Estimates, from a fitted model

ML-estimated band gap E_g [eV]
Rb$_{0.8}$Cs$_{0.2}$Br 6.77
CeKSb$_{2}$ 0.48
CaCl$_{0.3}$F$_{1.7}$ 9.14
S0.01Se0.99 1.93
NaO$_{7}$S$_{2}$Sb 4.55
NaGaO$_{0.64}$Te$_{1.36}$ 1.83
Cl$_{2}$H$_{4}$Hg$_{2}$N$_{4}$Pt 2.80
Cl$_{8}$OY$_{5}$ 1.07
BiCs$_{3}$Ta$_{2}$Te$_{11}$ (space group No. 9) 0.68
Sr$_{3}$Bi$_{0.76}$Sb$_{0.3}$N$_{0.97}$O$_{0.05}$ 0.89
Eu$_{3}$In$_{1.5}$Al$_{0.5}$P$_{4}$ 0.58
La$_{4}$Se$_{2.88}$Te$_{0.12}$O$_{4}$ (space group No. 38) 1.87
CuN 1.48
Li$_{0.12}$Na$_{0.88}$AsSe$_{2}$ 1.72
CuP$_{2}$Se$_{6}$ 1.50
Zn0.95Mo0.05S 3.23
NiH6C4Se4S 1.90
Hg$_{0.92}$Tl$_{0.08}$O 2.12
B$_{5}$DyNiO$_{10}$ 4.60
SrEr2NiO5 2.57
MoNaO$_{5}$P (space group No. 14) 1.40
Pb$_{2.25}$Ba$_{0.75}$O$_{4}$ 1.69
Sn3Mo2O2(ZnO4)4 3.14
KCd$_{4}$Ga$_{5}$Se$_{4.8}$Te$_{7.2}$ 1.76
Ba$_{3}$O$_{6}$RuSr 0.92
Ag$_{3}$PSe$_{4}$ 1.60
Sn$_{2}$SbS$_{0.73}$Te$_{1.27}$I$_{3}$ 1.30
RhSiTe$_{3}$ (space group No. 148) 0.52
SbSeCl 1.96
K2Sn0.89In0.03I5.97 1.40
Sm$_{0.85}$La$_{0.15}$Cu$_{3}$S$_{3}$ 1.68
KFe$_{0.04}$Ga$_{0.96}$Se$_{2}$O$_{6}$ 4.23